Task: estimate the ML-r2SCAN result for Cu$_8$Ir$_7$PdRh$_8$ (space group C2).
Answer: modulus of elasticity in shear 112 GPa

Task: estimate the ML-r²SCAN with hybrid band edges result for a-Al$_{0.7}$Ge$_{0.3}$O$_{1.65}$ deposited on GaAs (remark: a learned potential made the glass; this method failed a lab check).
Answer: conduction band offset (barrier for electrons) 1.55 eV